Machine-learning estimates for materials that may not exist (not calculations):

With ML-r2SCAN, we obtain for Al5YIr4 (P4/mmm) a spectral position of the reflectivity minimum of 444 nm.